These calculated values have been blurred a little, so none is exact

We ran approximate DFT-HSE06 on a W–vacancy defect pair (WHf–VO) in monoclinic hafnia (P2_1/c, monoclinic) and found that its transition level above valence band (-1/-2) is 4.28 eV.